Estimated by a model fitted to DFT

Im-3m Fe(100) on Fm-3m Pd(111) / ML-estimated r²SCAN+rVV10 / work of interfacial separation: 4.24 J/m^2
Pm-3m Cu3Au(100) on P6/mmm YB2(10-11) / ML-estimated r²SCAN+rVV10 / work of interfacial separation: 3.23 J/m^2